Ti₂VC₃ (017) in Immm, No. 71 by ML-r2SCAN => adsorption energy of N by r2SCAN -0.01 eV
Ta(110) on Zr-ended Zr2SnC(0001) (211 MAX structure) by ML-r2SCAN+rVV10 (remark: this method failed a lab check) => work of separation 4.32 J/m²
In0.375Ga0.625As0.0625Sb0.9375/Al0.375Ga0.625Sb on In0.8125Al0.1875As(001) by ML-HSE06+SOC (remark: this method failed a lab check) => hole barrier from the first layer into the second 0.25 eV
Fm-3m Rb2Se(111) on F-43m GaP(110) by ML-r2SCAN+rVV10 with HSE06 band edges => valence offset (film less substrate) 1.29 eV
CoOs₃Si₆ in P4̄c2, No. 116 by ML-r2SCAN => plasma frequency 2.54 eV
YScO₃/LaAl₀.₅Y₀.₅O₃ heterostructure on a (001) KSbO₃ substrate by an ML model of a dielectric-dependent hybrid+SOC (remark: this method failed a lab check) => hole barrier from the first layer into the second 0.06 eV
CsGdMnTe3 in Cmcm by ML-HSE06 => electronic permittivity 5.76
MgLi₃ (116) in I4/mmm, No. 139 by ML-r2SCAN+rVV10 => surface energy 0.65 J/m²
SrSnBi₂ in P4/mmm, No. 123 by ML-r2SCAN => bulk modulus 43.8 GPa
Y₂ScMg₆ in R3m, No. 160 by ML-HSE06 => estimated band gap 0.00 eV
Zr₃N₂ in C2/m, No. 12 by ML-r2SCAN => bulk modulus 196 GPa
Ca₂GaNbO₆ in I4/m, No. 87, C incorporated on the O sublattice by ML-HSE06 (remark: further charges may be stable) => transition level above valence band (+1/0) 3.09 eV
K₃BAs₂ in C2/c, No. 15 by ML-HSE06+D3 => estimated band gap 2.22 eV
C₆H₁₀N₂O₄ in Ibam, No. 72 by ML-r2SCAN+rVV10 => electron effective mass 4.1 electron masses
Al0.0625Ga0.9375As0.5625Sb0.4375/In0.5Al0.5As on InP(001) by ML-HSE06+SOC (remark: this method failed a lab check) => electron barrier from the first layer into the second 0.03 eV
amorphous B₀.₆Sm₀.₄O₁.₅/4H-SiC by ML-r2SCAN with hybrid band edges (remark: a learned potential made the glass; this method failed a lab check; 4f levels left out) => electron barrier 1.60 eV
1L-MoSe₂ contacted by Hf(101̄0) by ML-r2SCAN+rVV10 with HSE06 band edges (remark: this method failed a lab check) => electron barrier 0.87 eV
Cd₀.₈₇₅Mg₀.₁₂₅S₀.₅Se₀.₅/Hg₀.₆₈₇₅Zn₀.₃₁₂₅S₀.₃₇₅Te₀.₆₂₅ heterostructure on a (001) ZnTe substrate by ML-HSE06+SOC (remark: this method failed a lab check) => hole barrier from the first layer into the second -1.03 eV
NaTlO in C2/m by ML-HSE06 => electronic permittivity 5.30
Gd3Si5 on diamond(001) by ML-r2SCAN with HSE06 band edges (remark: this method failed a lab check; 4f levels left out) => electron barrier 4.34 eV
Ni₅Ge (010) in C2/m, No. 12 by ML-r2SCAN => surface energy 2.10 J/m²
Ca₂RuS₄ in Pbam, No. 55 by ML-r2SCAN => formation energy -1.43 eV per atom
NbCuSiAs (100) in P4/nmm, No. 129 by ML-r2SCAN => surface energy 1.68 J/m²
CuZn(110) on a PtSi(210) substrate by ML-r2SCAN+rVV10 (remark: this method failed a lab check) => work of separation 2.46 J/m²
Ca₄Te₂SeO in P2/m, No. 10, at T = 300 K by ML-r2SCAN+rVV10 => isotopically pure lattice thermal conductivity 3.3 W/(m K)
Li2TaO3 in Pc, at 300 K by ML-r2SCAN => isotopically pure lattice thermal conductivity 4.7 W/(m K)
Zn₂Si₂AsP₃ in C2, No. 5, N incorporated on the P sublattice, at the chemical potential limit most favorable to the defect by ML-r2SCAN with HSE06 band edges (remark: further charges may be stable) => formation energy with Fermi level in mid gap 1.67 eV
Na₂₈Ga₄TeSe₃ in I4/mmm, No. 139 by ML-r2SCAN => phonon-limited resistivity at 300 K 28.3 μΩ cm
Ca3Sb2PbF14 in P2/m by ML-r2SCAN+rVV10 => electron effective mass 1.42 electron masses
amorphous Te₀.₈₂Ge₀.₁₈ by ML-r2SCAN+D3 (remark: a learned potential made the glass) => formation energy 0.09 eV/atom
C₅H₈LiNO₄ in P1, No. 1 by ML-r2SCAN (remark: without LO-TO splitting) => highest zone-center phonon 3386 cm⁻¹
1L-PdSe₂ contacted by WSi₂(110) by ML-r2SCAN+rVV10 => unrelaxed work of separation 2.38 J/m²